| Crystal | Space group | Case | Functional | Remark | Result |
|---|---|---|---|---|---|
| amorphous Al67S21Hf12 oxynitride with 50% N | - | - | ML-r²SCAN+rVV10 | a learned potential made the glass | density 4.3 g/cm³ |
| GdRh3Pt2 | P3 | - | ML-DFT (PBEsol) | - | phonon-limited resistivity at 300 K 45 μΩ cm |
| cubic LaSn$_{3}$ (110)/monoclinic InNbO$_{4}$ (110) Schottky contact | - | - | ML-r²SCAN+rVV10 with HSE06 band edges | this method failed a lab check | electron barrier 0.9 eV |
| orthorhombic Ca$_{2}$PdGa$_{5}$ | Cmcm, no. 63 | (011) face | ML-r2SCAN meta-GGA | - | work function 3.6 eV |